Surrogate-model predictions

- InP, Mo_i diffusion, q=+3: ML-estimated r²SCAN migration barrier 1.62 eV
- bulk 2H-MoS2, Ta_i diffusion, q=+2: surrogate r²SCAN migration barrier 1.51 eV
- 4H-SiC, As_i diffusion, q=+1: estimated r²SCAN migration barrier 2.28 eV
- ZnTe in F-43m, Br migration by the interstitial mechanism, zinc-blende, charge +1: ML-HSE migration barrier 0.75 eV